Estimates, from a fitted model

For each compound: ML-estimated average atomic volume [Å³ per atom]; ML-estimated Debye temperature [K]; ML-estimated formation enthalpy [eV/atom]; ML-estimated rigidity modulus [GPa]
Cl1 F1 H7 N1 O2: 9.5 330 -0.93 9.2
O6 Ta1 Tm2 (Pbca): 12.3 420 -3.65 87
Au1 Co1 K4 O5: 18.2 260 -1.35 17.5
RbH6CS2BrO2: 15.3 200 -0.76 5.9
Bi2 Li3 O12 P3 (C2/c): 12.2 380 -2.26 36.3
HfRh0.2Pd0.8: 17.9 200 -0.78 36.5
Ca2BaO2I2: 26 200 -2.72 18.2
Bi2 Mo1 O12 Te3: 14.7 250 -1.38 27.5
P21/c AgBrF10: 14.8 170 -1.06 6.4
Al1 Ge2 K1 O6: 13.0 500 -2.41 49.9
K2 Mn1 Pb1 S8 V2: 25 200 -0.99 11.9
SrTi2Ga2O8: 13.8 400 -2.91 37.0
K2 N7 Ni12: 11.5 380 -0.09 61
Se3 Sn1 Tl4: 29 130 -0.37 15.5
Ag3 Er2 Rb1 S5: 23 230 -1.35 25.5
H3 O6 P1 Zn2: 10.2 390 -1.80 24.5